crystal & space group & case & method & remark & result \\
\hline
Rb₃NaZn₂F₈ & P3̄m1 & Na monovacancy, defect formation energy minimized over growth conditions & ML-r2SCAN with HSE06 band edges & further charges may be stable & defect formation enthalpy with the Fermi energy at midgap -0.71 eV \\
Mg₄ZnSe₅ & R3m & vanadium dopant on a Zn site & an ML model of the study of a defect (r2SCAN+rVV10, against HSE06's band edges, with one trapped carrier's self-interaction removed) & further charges may be stable & E_form (mid-gap Fermi level, growth conditions favoring the defect) 0.94 eV \\